Estimated by a model fitted to DFT

4H-SiC, Bi on C moving with a neighbouring V_C in the 0 charge state by ML-estimated HSE06 => rate-limiting migration barrier 5.34 eV